Machine-learning estimates, not calculations

| formula | theory | remark | result |
|---|---|---|---|
| Pmmn RuB$_2$ (001) grown on P6/mmm NbB$_2$ (10$\bar{1}$1) | surrogate r2SCAN+rVV10 | - | work of separation (WoS) 3.2 J/m^2 |
| Cu (001) on top of TiAl-ended Ti$_3$AlN (001) (antiperovskite type) | surrogate r2SCAN+rVV10 | this method has passed no lab check, and failed one on pairs that react | interfacial cleavage energy 3.1 J/m^2 |